These calculated values have been blurred a little, so none is exact

monoclinic hafnia, complex formed by a sulfur atom occupying an oxygen lattice site and nitrogen at an interstitial site / approximate HSE06 (remark: S_O–N_i(-3) may not be converged; S_O–N_i can rearrange into a lower defect; N_i(-3) can rearrange into a lower defect; the host may rearrange around N_i(-3); N_i can rearrange into a lower defect; a level of S_O–N_i may be missing) / binding energy for E_F at the CBM (positive if bound): 0.31 eV